Estimated by a model fitted to DFT

ML-predicted r²SCAN run on HfO2 (P2_1/c, No. 14), N interstitial migration, monoclinic, -1 charge state finished: migration barrier = 1.97 eV